Estimated by a model fitted to DFT

When Zr_C–F_C in 4H-carborundum is calculated with ML-hybrid DFT (HSE06), the binding energy (positive if they attract) (between neutral defects) is 1.92 eV.

We ran ML-estimated hybrid DFT (HSE06) on Crᵢ–W_Hf in monoclinic hafnium(IV) oxide and found that its binding energy (positive if they attract) (between neutral defects) is 0.62 eV.